Surrogate-model predictions

ML-estimated r2SCAN+rVV10 predicts that orthorhombic Pd3Te2(021) on a cubic HoTl(110) substrate has a work of separation of 2.4 J/m².